Estimated by a model fitted to DFT

1. Tc(0001)/MoO3(100) junction: ML-predicted r2SCAN+rVV10 (remark: this method failed a lab check: work of separation) ideal work of separation 1.72 J/m^2
2. Sr(111) on NiGe(011) (MnP structure): ML-predicted r2SCAN+rVV10 (remark: this method has passed no lab check, and failed one on pairs that react) ideal work of separation 2.04 J/m^2
3. Sr3BiN(110)/cubic C(100) junction: ML-predicted r2SCAN+rVV10 ideal work of separation 1.38 J/m^2
4. TaNi3(010)/PbF4(001) junction: ML-predicted r2SCAN+rVV10 (remark: this method failed a lab check: work of separation) ideal work of separation 6.22 J/m^2
5. LaCuO2(01-12)/Bi2TeO6(110) junction: ML-predicted r2SCAN+rVV10 ideal work of separation 1.04 J/m^2
6. Fm-3m TiN(100) on P6/mmm LaGa2(10-12): ML-predicted r2SCAN+rVV10 ideal work of separation 1.58 J/m^2
7. NiSi(011)/MoC(11-20) junction: ML-predicted r2SCAN+rVV10 ideal work of separation 4.15 J/m^2
8. Pt3Ge(112)/Sr2Nb2O7(010) junction: ML-predicted r2SCAN+rVV10 (remark: this method failed a lab check: work of separation) ideal work of separation 0.91 J/m^2